These calculated values have been blurred a little, so none is exact

Calculations on an indium–titanium defect pair (InHf–TiHf) in m-HfO$_{2}$ with approximate DFT-HSE06 yield a transition level above valence band (-2/-3) of 5.78 eV.
Calculations on a carbon–sodium defect pair (C$_{O}$–Na$_{i}$) in quartz (SiO$_{2}$) (No. 154) with approximate DFT-HSE06 (remark: C_O–Na_i(+1) is lower with its parts further apart) yield a binding energy (positive if they attract) (C_O(0) + Na_i(+1) → C_O–Na_i(+1)) of -0.15 eV.
With approximate DFT-r2SCAN, we obtain for Li migration by the vacancy mechanism in MgO (Fm-3m) (rock-salt, on Mg's site, paired with a vacancy of Mg, charge -3) (remark: The guest and the vacancy have formal charges of one sign, so they may repel, and be kept together only by the definition) a migration barrier (in all three dimensions) of 2.04 eV.
With approximate DFT-HSE06, we obtain for a strontium–yttrium defect pair (SrHf–YZr) in HfZrO$_{4}$ (No. 7) (ordered alloy) a binding energy (positive if they attract) (Sr_Hf(-2) + Y_Zr(-1) → Sr_Hf–Y_Zr(-3)) of 0.05 eV.
Calculations on a lanthanum–scandium defect pair (LaZr–ScZr) in monoclinic ZrO$_{2}$ with approximate DFT-HSE06 (remark: the host may rearrange around La_Zr–Sc_Zr(0)) yield a binding energy (positive if they attract) (La_Zr(0) + Sc_Zr(0) → La_Zr–Sc_Zr(0)) of 1.3 eV.
With approximate DFT-HSE06, we obtain for Sc on Ce's site next to a vacancy of O in ceria (CeO2) (Fm-3m) (remark: a lower state of Sc_Ce–v_O(0) may be missing) a transition level above valence band (+1/0) of 2.88 eV.
Calculations on a vacancy–hydrogen defect pair (V$_{Ti}$–H$_{i}$) in anatase (TiO$_{2}$) with approximate DFT-HSE06 yield a binding energy (positive if they attract) (v_Ti(-4) + H_i(+1) → v_Ti–H_i(-3)) of 1.6 eV.
Calculations on a vacancy of La next to a vacancy of O in hexagonal La2O3 (P-3m1) with approximate DFT-HSE06 yield a binding energy (positive if they attract) (Fermi level at mid-gap) of 1.57 eV.
With approximate DFT-HSE06, we obtain for an aluminum–boron defect pair (AlGe–BGe) in diamond-cubic Ge a binding energy (positive if they attract) (between neutral defects) of -0.23 eV.
Calculations on Al on Zn's site next to Sn on In's site in InGaZnO4 (P2/m) (an ordered alloy) with approximate DFT-HSE06 yield a binding energy (positive if they attract) (between neutral defects) of 0.28 eV.
Calculations on In migration by the interstitial mechanism in BeO (P63mc) (wurtzite, charge +1) with approximate DFT-HSE06 yield a migration barrier (in all three dimensions) of 2.07 eV.
Calculations on an oxygen–vacancy defect pair (OC–VSi) in 4H-SiC with approximate DFT-HSE06 (remark: v_Si can rearrange into a lower defect) yield a binding energy (positive if they attract) (O_C(0) + v_Si(-1) → O_C–v_Si(-1)) of 4.69 eV.